Approximate values from a learned model for real and hypothetical materials:

We ran ML-r2SCAN on amorphous Se61Mg32Ti7 oxide (remark: a learned potential made the glass) and found that its E<sub>form</sub> is -2.00 eV per atom. When melt-quenched amorphous SiSrYO<sub>x</sub>N<sub>y</sub> (Si:Sr:Y = 48:37:15, O:N = 80:20) is calculated with ML-r2SCAN (remark: a learned potential made the glass), the E<sub>form</sub> is -2.84 eV per atom. When melt-quenched amorphous Ge<sub>0.34</sub>Si<sub>0.1</sub>S<sub>0.56</sub> is calculated with ML-r2SCAN+D3 (remark: a learned potential made the glass), the E<sub>form</sub> is -0.33 eV per atom. When melt-quenched amorphous Ga<sub>0.14</sub>As<sub>0.29</sub>Te<sub>0.47</sub>Se<sub>0.1</sub> is calculated with ML-r2SCAN+D3 (remark: a learned potential made the glass), the E<sub>form</sub> is -0.05 eV per atom. When melt-quenched amorphous Si<sub>0.7</sub>Al<sub>0.22</sub>Sc<sub>0.08</sub>O<sub>1.85</sub> is calculated with ML-r2SCAN (remark: a learned potential made the glass), the E<sub>form</sub> is -3.00 eV per atom. We ran ML-r2SCAN+D3 on melt-quenched amorphous Ga<sub>0.16</sub>As<sub>0.1</sub>Te<sub>0.4</sub>S<sub>0.34</sub> (remark: a learned potential made the glass) and found that its E<sub>form</sub> is -0.22 eV per atom. When melt-quenched amorphous SiScO<sub>x</sub>N<sub>y</sub> (Si:Sc = 83:17, O:N = 68:32) is calculated with ML-r2SCAN (remark: a learned potential made the glass), the E<sub>form</sub> is -2.35 eV per atom. We ran ML-r2SCAN on melt-quenched amorphous Si<sub>0.48</sub>Ta<sub>0.37</sub>Y<sub>0.15</sub>O<sub>2.11</sub> (remark: a learned potential made the glass) and found that its E<sub>form</sub> is -3.06 eV per atom.